At the ML-r²SCAN+rVV10 shifted to the HSE06 gap level, tetragonal BaMg5In2Se9 (I4) shows an E_onset (direct absorption, α = 10/μm) of 3.10 eV.
According to ML-r²SCAN+U shifted to the HSE06 gap, orthorhombic Cu2HfO2(GaO3) (Pbam) has an E_onset (direct absorption, α = 10/μm) of 2.05 eV.
According to ML-r²SCAN+rVV10 shifted to the HSE06 gap, tetragonal HgSe2ZnS4 (I-4) has an E_onset (direct absorption, α = 10/μm) of 2.67 eV.
At the ML-r²SCAN shifted to the HSE06 gap level, monoclinic Sc2MoO6 (Pc) shows an E_onset (direct absorption, α = 10/μm) of 4.16 eV.
At the ML-r²SCAN shifted to the HSE06 gap level, triclinic Ba2CuAgIr2O12 (P-1) shows an E_onset (direct absorption, α = 10/μm) of 1.31 eV.
At the ML-r²SCAN+rVV10 shifted to the HSE06 gap level, monoclinic Cs2Ba2TbBiSe6 (P2_1) shows an E_onset (direct absorption, α = 10/μm) of 3.17 eV.
At the ML-r²SCAN+rVV10 shifted to the HSE06 gap level, monoclinic Se13H11Br2N3O3 (P2_1) shows an E_onset (direct absorption, α = 10/μm) of 2.77 eV.
According to ML-r²SCAN shifted to the HSE06 gap, orthorhombic SrAsN2 (Cmce) has an E_onset (direct absorption, α = 10/μm) of 2.08 eV.
According to ML-r²SCAN shifted to the HSE06 gap, tetragonal Ag2HgGeS4 (I-42m) has an E_onset (direct absorption, α = 10/μm) of 2.45 eV.
At the ML-r²SCAN+rVV10 shifted to the HSE06 gap level, tetragonal NaKMg2Sb2 (P4mm) shows an E_onset (direct absorption, α = 10/μm) of 2.66 eV.
According to ML-r²SCAN+U shifted to the HSE06 gap, trigonal BaNi2F6 (P-31m) has an E_onset (direct absorption, α = 10/μm) of 7.77 eV.
At the ML-r²SCAN+rVV10 shifted to the HSE06 gap level, TiPbS2N2O15 (Imm2) shows an E_onset (direct absorption, α = 10/μm) of 4.04 eV.
At the ML-r²SCAN shifted to the HSE06 gap level, SrGe2O5 (Pm) shows an E_onset (direct absorption, α = 10/μm) of 5.71 eV.
According to ML-r²SCAN+rVV10 shifted to the HSE06 gap, monoclinic SrPb2S3 (C2/m) has an E_onset (direct absorption, α = 10/μm) of 2.87 eV.
According to ML-r²SCAN shifted to the HSE06 gap, tetragonal RbTlMgF4 (I4mm) has an E_onset (direct absorption, α = 10/μm) of 5.24 eV.
According to ML-r²SCAN+U shifted to the HSE06 gap, triclinic NaSn2BiF8 (P-1) has an E_onset (direct absorption, α = 10/μm) of 4.77 eV.